Estimates, from a fitted model

# ML-estimated formation enthalpy per atom [eV/atom]; ML-estimated incompressibility [gigapascals]; ML-estimated mean atomic volume [Å³]
AgRuO3, -0.78, 120, 12.2
VNO, -1.5, 120, 11.3
Fe-Pd compound FePd2, -0.15, 180, 14.1
IO6RbRe, -1.4, 33, 16.8
terbium thulium phosphide Tb0.95Tm0.05P5.7, -0.57, 61, 20
Er-Al-Cd-Fe compound Er5Al8Cd3Fe6, -0.36, 90, 17.6
Ti-Ga compound TiGa12, -0.16, 69, 17.5
H2S2O5, -1.1, 10, 13.1
Rb2LiYCl6 (Fm-3m), -2.5, 22, 28
thallium rubidium neodymium selenide Tl0.9Rb0.1NdSe2 (R-3m), -1.6, 37, 30
Cs3InSiF10, -3.2, 24, 18.8
Cs3Rb(MoO4)2, -2.2, 24, 22
Ba9Sn6Pt2O25, -2.4, 140, 14.5
cesium rubidium neodymium chloride Cs2RbNdCl6 (Fm-3m), -2.5, 17, 37
chromium iron bromide CrFeBr6, -0.9, 17, 27
CsHS2O7, -1.6, 16, 15.8
YAg5AlB9O19, -2.3, 120, 10.8
Nd0.9CoSb0.1O2.985, -2.5, 170, 10.9
As4Ru7, -0.23, 220, 14.2
technetium iodide TcI4, -0.24, 14, 37
calcium arsenide Ca3As4, -1.0, 50, 25
nickel niobium sulfide Ni0.98Nb0.02S, -0.52, 110, 14.0
rubidium praseodymium fluoride Rb3PrF6, -3.5, 31, 21
tungsten selenide W13Se34, -0.44, 40, 22